ML estimates for real and hypothetical materials (not calculations).

We ran ML-r²SCAN+rVV10 on AgTeSe2 [Pmn21] and found that its predicted Eg is 0.0 eV.
When Mo6MnRh3N2 [P2_1, no. 4] is calculated with ML-r2SCAN, the predicted Eg is 0.0 eV.
We ran ML-r²SCAN+rVV10 on SrCaCuZn [R3m, no. 160] and found that its predicted Eg is 0.0 eV.
When Sr2PdGa3 [P-6m2, no. 187] is calculated with ML-r2SCAN, the predicted Eg is 0.0 eV.
We ran ML-r2SCAN on Ti13VCo2C8 [P1, no. 1] and found that its predicted Eg is 0.0 eV.
When Cr3TaMo4Si8 [P2/m, no. 10] is calculated with ML-r2SCAN, the predicted Eg is 0.0 eV.
When La2Th [P6/mmm, no. 191] is calculated with ML-r²SCAN+rVV10, the predicted Eg is 0.0 eV.
When Mg4Ge3As6Te [R3, no. 146] is calculated with ML-r²SCANh, the predicted Eg is 1.8 eV.
We ran ML-r²SCAN+rVV10 on Cs3Al8Sn3As4Au3Se15 [P-1, no. 2] and found that its predicted Eg is 1.5 eV.
When ordered Sr0.5Ca0.5Mg3 [P-1, no. 2] is calculated with ML-r2SCAN, the predicted Eg is 0.0 eV.
When Li8N2Te [I4_1md, no. 109] is calculated with ML-r2SCAN, the predicted Eg is 2.9 eV.
We ran ML-r2SCAN on NaTaSi2N4 [P6_3/mmc, no. 194] and found that its predicted Eg is 0.0 eV.
We ran ML-r2SCAN on Pt4Zn [P2_13, no. 198] and found that its predicted Eg is 0.0 eV.
We ran ML-r2SCAN on TlNdAg2S3 [C2, no. 5] (remark: 4f levels left out) and found that its predicted Eg is 1.7 eV.
When TaMnFeSi [F-43m, no. 216] is calculated with ML-r²SCANh, the predicted Eg is 1.2 eV.
When Mg2RhAu4 [I4/mmm, no. 139] is calculated with ML-r2SCAN, the predicted Eg is 0.0 eV.